Surrogate-model predictions

## P6_3/mmc Ti2AlC(0001)/Fm-3m CaSe(100) interface
ML-predicted r2SCAN+rVV10 results
remark: this method failed a lab check: work of separation
work of separation: 1.4 J/m²

## P-3m1 PdTe2(0001)/I4_1/amd Mg2NF(101) interface
ML-predicted r2SCAN+rVV10 results
remark: this method failed a lab check: work of separation
work of separation: 0.53 J/m²

## Pnnm Pd2B(110)/R-3c AlF3(10-14) interface
ML-predicted r2SCAN+rVV10 results
remark: this method failed a lab check: work of separation
work of separation: 0.5 J/m²

## Fm-3m ThGe(100)/Pm-3m YbHg(111) interface
ML-predicted r2SCAN+rVV10 results
work of separation: 1.77 J/m²

## Pm-3m Sr3BiN(110)/Pnnm RuP2(010) interface
ML-predicted r2SCAN+rVV10 results
work of separation: 1.18 J/m²

## Pnnm InS(100)/P4/nmm CaHI(001) interface
ML-predicted r2SCAN+rVV10 results
work of separation: 0.16 J/m²

## Fm-3m Ir(111)/R-3m LiRhO2(0001) interface
ML-predicted r2SCAN+rVV10 results
remark: this method failed a lab check: work of separation
work of separation: 1 J/m²

## Pnma FeB(210)/Fm-3m SrO(100) interface
ML-predicted r2SCAN+rVV10 results
remark: this method failed a lab check: work of separation
work of separation: 0.9 J/m²

## Pm-3m ScRh3(110)/R3m NiS(02-21) interface
ML-predicted r2SCAN+rVV10 results
work of separation: 3.09 J/m²

## F-43m CdTe(110)/F-43m YNiSb(110) interface
ML-predicted r2SCAN+rVV10 results
work of separation: 1.6 J/m²

## P42/nmc HfO2(001) on R-3m NiCl2(0001)
ML-predicted r2SCAN+rVV10 results
work of separation: 0.23 J/m²

## Pm-3m Ti3AlC(100)/Pna2_1 ZnCl2(100) interface
ML-predicted r2SCAN+rVV10 results
remark: this method failed a lab check: work of separation
work of separation: 1.17 J/m²

## P3121 AlPO4(0001) on Pnma NdBO3(100)
ML-predicted r2SCAN+rVV10 results
work of separation: 1.91 J/m²

## Im-3m Na(111)/Im-3m Fe(110) interface
ML-predicted r2SCAN+rVV10 results
work of separation: 1.56 J/m²

## Cmcm Y3Ge4(001)/Fm-3m Fe3Al(100) interface
ML-predicted r2SCAN+rVV10 results
work of separation: 2.72 J/m²

## Fm-3m Th(100)/Pm-3m YMg(110) interface
ML-predicted r2SCAN+rVV10 results
work of separation: 1.91 J/m²